Surrogate-model predictions

| compound | method | remark | work of separation W$_{sep}$ [J/m^2] |
|---|---|---|---|
| cubic lead selenide (110)/cubic germanium telluride (110) stack | ML-estimated r2SCAN+rVV10 | - | 0.88 |
| bcc sodium(110)/titanium disilicide (111) [Fddd] stack | ML-estimated r2SCAN+rVV10 | - | 1.17 |
| tantalum nitride (10$\bar{1}$1) [P$\bar{6}$2m]/bcc tantalum(111) stack | ML-estimated r2SCAN+rVV10 | - | 4.1 |
| bcc tungsten(110)/trigonal BaMg$_2$Bi$_2$(10$\bar{1}$1) stack | ML-estimated r2SCAN+rVV10 | this method failed a lab check: work of separation | 1.6 |
| rhombohedral Bi$_4$Se$_3$(0001)/rhombohedral PdCoO$_2$(01$\bar{1}$5) stack | ML-estimated r2SCAN+rVV10 | - | 1.44 |
| P6222 TaGe2(10-11) on I4/mmm Pt2Si(101) | ML-estimated r2SCAN+rVV10 | - | 2.55 |
| β-Mn-type Mo$_3$Al$_2$C(110)/C40 tantalum digermanide (10$\bar{1}$0) stack | ML-estimated r2SCAN+rVV10 | - | 3.53 |
| cubic SrN$_2$O$_6$(100)/tetragonal strontium tungstate (001) stack | ML-estimated r2SCAN+rVV10 | - | 0.62 |